Approximate values from a learned model

At the ML-r2SCAN meta-GGA level, CaSb2PbO7 (space group P21) (at 300 K) shows a lattice thermal diffusivity of 0.82 mm²/s.
According to ML-r²SCAN+U, the tin chromium fluoride SnCr2F8 (space group No. 121) (for T = 300 K) has a lattice thermal diffusivity of 0.58 mm²/s.
At the ML-r2SCAN meta-GGA level, CaPr2MnS5 (space group I4/mcm) (at 300 K) shows a lattice thermal diffusivity of 0.63 mm²/s.
At the ML-r²SCAN+rVV10 level, Y4F2SeN4 (space group No. 12) (for T = 300 K) shows a lattice thermal diffusivity of 1.95 mm²/s.
According to ML-r2SCAN meta-GGA, LiCu2PSe4 (space group No. 121) (for T = 300 K) has a lattice thermal diffusivity of 1.66 mm²/s.
At the ML-r2SCAN meta-GGA level, the magnesium zirconium nitride MgZrN2 (space group No. 156) (for T = 300 K) shows a lattice thermal diffusivity of 9.1 mm²/s.
At the ML-r2SCAN meta-GGA level, Ba3SrSbO6 (space group No. 148) (for T = 300 K) shows a lattice thermal diffusivity of 0.73 mm²/s.
According to ML-r2SCAN meta-GGA, the lithium scandium indium oxide Li4ScIn3O8 (space group No. 55) (for T = 300 K) has a lattice thermal diffusivity of 1.26 mm²/s.
According to ML-r²SCAN+rVV10, Be3V2Ge5Se8S9 (space group No. 62) (for T = 300 K) has a lattice thermal diffusivity of 2.50 mm²/s.
According to ML-r²SCAN+rVV10, Eu4OBr6 (space group P63mc) (at 300 K) has a lattice thermal diffusivity of 0.44 mm²/s.
According to ML-r2SCAN meta-GGA, Ca2P2S6 (space group P21/c) (at 300 K) has a lattice thermal diffusivity of 0.83 mm²/s.
At the ML-r2SCAN meta-GGA level, the K-Mn compound KMn2 (space group No. 58) (for T = 300 K) shows a lattice thermal diffusivity of 0.99 mm²/s.
At the ML-r²SCAN+U level, BaMn(BiO4)F2 (space group No. 14) (for T = 300 K) shows a lattice thermal diffusivity of 0.58 mm²/s.
According to ML-r2SCAN meta-GGA, LiRaZrF7 (space group P-4) (at 300 K) has a lattice thermal diffusivity of 0.50 mm²/s.
At the ML-r²SCAN+rVV10 level, NbOF3 (space group No. 39) (for T = 300 K) shows a lattice thermal diffusivity of 1.51 mm²/s.
According to ML-r²SCAN+rVV10, Eu4OCl6 (space group Cm) (at 300 K) has a lattice thermal diffusivity of 0.50 mm²/s.
At the ML-r²SCAN+U level, the manganese lanthanum oxide MnLa2O4 (space group No. 2) (for T = 300 K) shows a lattice thermal diffusivity of 1.21 mm²/s.
According to ML-r²SCAN+U, the gallium chromium iron oxide GaCrFeO6 (space group No. 102) (for T = 300 K) has a lattice thermal diffusivity of 1.90 mm²/s.
According to ML-r²SCAN+U, Li2MnNi3Bi2O10 (space group No. 1) (for T = 300 K) has a lattice thermal diffusivity of 1.51 mm²/s.
At the ML-r²SCAN+rVV10 level, SbTe6Br3 (space group No. 167) (for T = 300 K) shows a lattice thermal diffusivity of 0.57 mm²/s.
According to ML-r²SCAN+rVV10, CsYCdS3 (space group Cmcm) (at 300 K) has a lattice thermal diffusivity of 1.35 mm²/s.
At the ML-r²SCAN+rVV10 level, Ca3TeSe2 (space group No. 9) (for T = 300 K) shows a lattice thermal diffusivity of 1.91 mm²/s.
According to ML-r²SCAN+rVV10, MnGa2SSe3 (space group No. 1) (for T = 300 K) has a lattice thermal diffusivity of 4.6 mm²/s.
According to ML-r2SCAN meta-GGA, the barium hafnium chloride BaHfCl6 (space group No. 14) (for T = 300 K) has a lattice thermal diffusivity of 0.386 mm²/s.